Surrogate-model predictions

{"formula": "θ-Al2O3", "case": "empty O lattice site immediately neighbouring B on the Al sublattice", "xc": "ML-estimated HSE06", "remark": "shallow levels aren't counted", "transition level above valence band (+2/0) [eV]": 3.83}
{"formula": "zinc-blende AlAs", "case": "V_As-Cr_i complex", "xc": "ML-estimated HSE06", "remark": "shallow levels aren't counted", "transition level above valence band (+1/0) [eV]": 1.09}
{"formula": "wurtzite GaN", "case": "Ta in place of one Ga atom paired with a Ga_i interstitial", "xc": "ML-HSE06", "binding energy for Ta_Ga(+1) + Ga_i(+1) → Ta_Ga–Ga_i(+2) [eV]": 0.54}
{"formula": "beta-Ga2O3", "sg": "C2/m", "case": "first-neighbour pair formed by one Se atom in place of a host O atom and a single Co interstitial", "xc": "estimated HSE06", "remark": "shallow levels aren't counted", "transition level above valence band (+4/+2) [eV]": 0.91}
{"formula": "tetragonal SrTiO3", "case": "Cl_i interstitial beside Ag on the Sr site", "xc": "ML-HSE06", "remark": "shallow levels aren't counted", "thermodynamic +1/0 level above the valence band [eV]": 0.73}
{"formula": "diamond cubic Si", "sg": "Fd-3m", "case": "complex of sulfur on the silicon site and an extra, interstitial chromium atom", "xc": "surrogate HSE06", "remark": "shallow levels aren't counted", "+1/0 thermodynamic level (from VBM) [eV]": 0.97}
{"formula": "α-quartz SiO2", "case": "Mg on Si's site next to interstitial Fe", "xc": "surrogate HSE06", "charge-neutral pair binding energy [eV]": 5.4}
{"formula": "fcc Au", "case": "vacancy-assisted S on Au sites (with V_Au)", "xc": "ML-predicted r2SCAN", "hopping barrier for long-range diffusion [eV]": 0.33}
{"formula": "baddeleyite-type HfO2", "case": "Te replacing an O atom beside Lu substituting for Hf", "xc": "estimated HSE06", "binding energy (positive if they attract) (Lu_Hf(-1) + Te_O(+8) → Lu_Hf–Te_O(+7)) [eV]": 1.99}
{"formula": "bulk hexagonal BN", "case": "arsenic atom occupying a nitrogen site next to barium at a boron site", "xc": "estimated HSE06", "remark": "shallow levels aren't counted", "transition level above valence band (+3/+2) [eV]": 0.6}
{"formula": "2H-MoS2", "sg": "P63/mmc", "case": "substitutional Zr on the Mo site and an extra H atom between lattice sites side by side", "xc": "estimated HSE06", "fixed-charge binding energy for Zr_Mo(-2) + H_i(+1) → Zr_Mo–H_i(-1) [eV]": 1.09}
{"formula": "wurtzite BeO", "sg": "P63mc", "case": "Li_Be substitutional defect immediately neighbouring a single O vacancy", "xc": "ML-estimated HSE06", "reaction energy gain for Li_Be(-1) + v_O(+1) → Li_Be–v_O(0) [eV]": 1.62}
{"formula": "zinc-blende ZnSe", "case": "nearest-neighbour configuration of Cl occupying one Se site and the W-on-Zn substitution", "xc": "ML-estimated HSE06", "remark": "shallow levels aren't counted", "E(+3/+2) − E_VBM [eV]": 0.54}
{"formula": "zinc-blende InP", "sg": "F-43m", "case": "Nb at a site normally held by In directly beside a vacant In site", "xc": "estimated HSE06", "binding energy (positive if they attract) (Fermi level at the valence band's top) [eV]": 0.38}
{"formula": "bixbyite Sc2O3", "case": "Sn_Sc-Li_i complex", "xc": "ML-estimated HSE06", "complex binding energy, Sn_Sc(+1) + Li_i(+1) → Sn_Sc–Li_i(+2) [eV]": -0.17}
{"formula": "bixbyite In2O3", "case": "Te_O-Ti_In complex", "xc": "ML-estimated HSE06", "charge-neutral pair binding energy [eV]": 0.38}
{"formula": "AlN", "sg": "P63mc", "case": "migration of interstitial silicon, wurtzite, charge +2", "xc": "ML-predicted HSE06", "migration barrier [eV]": 1.38}
{"formula": "ZrO2", "sg": "P21/c", "case": "Si migration by the interstitial mechanism, monoclinic, charge 0", "xc": "estimated r2SCAN", "long-range migration barrier [eV]": 2.23}
{"formula": "cubic ZnTe", "case": "1NN complex of interstitial Cr with the Sb_Zn substitutional defect", "xc": "ML-predicted HSE06", "association energy for Sb_Zn(+1) + Cr_i(0) → Sb_Zn–Cr_i(+1) [eV]": 0.35}
{"formula": "4H-SiC", "case": "single Pd atom replacing Si and Si occupying one C site on neighbouring sites", "xc": "estimated HSE06", "binding energy of the +2 complex [eV]": 2.04}
{"formula": "rock-salt MgO", "case": "Re on Mg moving with a neighbouring V_Mg with charge +3", "xc": "ML-r2SCAN", "rate-limiting migration barrier [eV]": 3.38}
{"formula": "zircon, ZrSiO4", "case": "Se_O-Ti_Si complex", "xc": "estimated HSE06", "binding energy in the neutral charge state [eV]": 0.2}
{"formula": "rutile GeO2", "case": "complex of an Al atom occupying a Ge site and S replacing an O atom", "xc": "ML-HSE06", "complex binding energy, Al_Ge(0) + S_O(+4) + h⁺ → Al_Ge–S_O(+5) [eV]": 2.43}
{"formula": "diamond-cubic Ge", "case": "complex of a Fe atom at an interstitial site and a Ge interstitial", "xc": "surrogate HSE06", "binding energy of the +2 complex [eV]": 0.52}